Output of a DFT surrogate (not calculations)

## Bi2O2(SO3) (#2)
ML-TASK results
estimated band gap Eg: 3.50 eV